Surrogate-model predictions

{"formula": "Pnma NaMgF3(010) on F-43m AlP(110)", "xc": "ML-r2SCAN+rVV10", "work of separation [J/m²]": 0.75}
{"formula": "MoC(10-10)/ScNi2(111) interface", "xc": "ML-r2SCAN+rVV10", "work of separation [J/m²]": 4.68}
{"formula": "MnPt(001)/MgSe2(100) interface", "xc": "ML-r2SCAN+rVV10", "remark": "this method failed a lab check: work of separation", "work of separation [J/m²]": 2.11}
{"formula": "V(100)/NbP(001) interface", "xc": "ML-r2SCAN+rVV10", "work of separation [J/m²]": 4.58}
{"formula": "SmSF(001)/ZnGa2Se4(100) interface", "xc": "ML-r2SCAN+rVV10", "work of separation [J/m²]": 0.35}
{"formula": "I-42m V3S(101) on Cmce Ga(100)", "xc": "ML-r2SCAN+rVV10", "work of separation [J/m²]": 2.38}
{"formula": "VP(10-10)/TaB2(10-12) interface", "xc": "ML-r2SCAN+rVV10", "work of separation [J/m²]": 2.7}
{"formula": "ZrTe(11-20)/YRh2(100) interface", "xc": "ML-r2SCAN+rVV10", "work of separation [J/m²]": 2.75}
{"formula": "trigonal La2O3(0001)/CaGeN2(110) interface", "xc": "ML-r2SCAN+rVV10", "work of separation [J/m²]": 1.41}
{"formula": "Ni3B(001)/RbTbSe2(10-11) interface", "xc": "ML-r2SCAN+rVV10", "remark": "this method failed a lab check: work of separation", "work of separation [J/m²]": 1.22}
{"formula": "BaSnF6(11-20)/t-HfO2(001) interface", "xc": "ML-r2SCAN+rVV10", "work of separation [J/m²]": 1.43}
{"formula": "Ta2O5(100)/IrF3(01-12) interface", "xc": "ML-r2SCAN+rVV10", "work of separation [J/m²]": 1.37}